Surrogate-model predictions

magnesium diboride (0001) (P6/mmm) covered by hafnium ditelluride (0001) (P-3m1) / estimated r2SCAN+rVV10 / work of interfacial separation: 0.59 J/m2
KNdS2 (10-11) (R-3m) covered by molybdenum phosphide (10-11) (P-6m2) / estimated r2SCAN+rVV10 (remark: this method failed a lab check: work of separation) / work of interfacial separation: 1.01 J/m2
silicon (110) (Fd-3m) covered by Pd4Se (100) (P-421c) / estimated r2SCAN+rVV10 (remark: this method failed a lab check: work of separation) / work of interfacial separation: 4.01 J/m2
gallium selenide (0001) (P-6m2) covered by gallium nitride (0001)A (P63mc) / estimated r2SCAN+rVV10 / work of interfacial separation: 0.55 J/m2
tantalum nitride (10-10) (P-6m2) covered by HoRh (110) (Pm-3m) / estimated r2SCAN+rVV10 / work of interfacial separation: 2.75 J/m2
cadmium telluride (110) (F-43m) covered by Ag2SiS3 (001) (P21/c) / estimated r2SCAN+rVV10 / work of interfacial separation: 0.28 J/m2
ferric oxide (01-12) (R-3c) covered by niobium pentoxide (100) (C2/c) / estimated r2SCAN+rVV10 / work of interfacial separation: 2.39 J/m2
PtSb (10-11) (P63/mmc) covered by tungsten (110) (Im-3m) / estimated r2SCAN+rVV10 / work of interfacial separation: 3.41 J/m2
P42/mnm V8N(110) on Amm2 BaTiO3(100) / estimated r2SCAN+rVV10 (remark: this method failed a lab check: work of separation) / work of interfacial separation: 2.95 J/m2
gold (001) bonded to N-terminated Ti3AlN (001) / estimated r2SCAN+rVV10 (remark: this method has passed no lab check, and failed one on pairs that react) / work of separation (WoS): 2.7 J/m2
praseodymium oxytelluride (101) (I4/mmm) covered by molybdenum digermanide (101) (Pnma) / estimated r2SCAN+rVV10 (remark: this method failed a lab check: work of separation) / work of interfacial separation: 1.15 J/m2
titanium trialuminide (001) (I4/mmm) covered by LuRh2 (111) (Fd-3m) / estimated r2SCAN+rVV10 / work of interfacial separation: 4.57 J/m2
palladium (110) (Fm-3m) covered by Sc5Ge3 (0001) (P63/mcm) / estimated r2SCAN+rVV10 / work of interfacial separation: 4.96 J/m2
P4/nmm Ta2Se(001) on P21/c Pd7Se2(001) / estimated r2SCAN+rVV10 / work of interfacial separation: 1.1 J/m2
P63/mmc Li3As(10-11) on Imma Zn2SnO4(100) [spinel (110)] / estimated r2SCAN+rVV10 / work of interfacial separation: 2.04 J/m2
magnesium selenide (100) (Fm-3m) covered by lithium zinc nitride (110) (F-43m) / estimated r2SCAN+rVV10 / work of interfacial separation: 0.77 J/m2
potassium trisulfide (010) (Cmc21) covered by tellurium (10-10) (P3121) / estimated r2SCAN+rVV10 / work of interfacial separation: 0.33 J/m2
ThNi2 (10-11) (P6/mmm) covered by scandium monosulfide (100) (Fm-3m) / estimated r2SCAN+rVV10 / work of interfacial separation: 1.44 J/m2
Cu2CdSnTe4 (001) (I-42m) covered by scandium nitride (100) (Fm-3m) / estimated r2SCAN+rVV10 / work of interfacial separation: 0.88 J/m2
niobium nitride (100) (Fm-3m) covered by ScNi2 (100) (Fd-3m) / estimated r2SCAN+rVV10 / work of interfacial separation: 2.55 J/m2
cadmium (0001) bonded to hafnium carbide (110) / estimated r2SCAN+rVV10 (remark: this method has passed no lab check, and failed one on pairs that react) / work of separation (WoS): 2.51 J/m2
aluminum fluoride (10-14) (R-3c) covered by platinum digermanide (110) (Pnnm) / estimated r2SCAN+rVV10 (remark: this method failed a lab check: work of separation) / work of interfacial separation: 0.3 J/m2
strontium hydride chloride (001) (P4/nmm) covered by CaAg (001) (Cmcm) / estimated r2SCAN+rVV10 (remark: this method failed a lab check: work of separation) / work of interfacial separation: 0.33 J/m2
Pt2Ge (11-21) (P-62m) covered by niobium phosphide (101) (I41md) / estimated r2SCAN+rVV10 / work of interfacial separation: 3.02 J/m2